Compound, Symmetry, Case, Theory, Remark, Result
LiV₃O₆(TeO₃)₂, "P1̄, triclinic", -, ML-r2SCAN, -, effective mass of electrons 6.3 m0
Na₂In₂(HPO₄)₄·H₂O, "P1̄, triclinic", -, ML-r2SCAN0, -, ΔHf -2.03 eV atom⁻¹
Ba2MnO4, I41/acd, "Ba migration by the vacancy mechanism, charge: 2, path: the easiest", ML-r2SCAN+U on a learned potential's paths, -, E_mig 2.23 eV
a-As₀.₁Te₀.₁₂Se₀.₇₈, -, -, ML-r2SCAN+D3, a learned potential made the glass, predicted bandgap without tail states 1.39 eV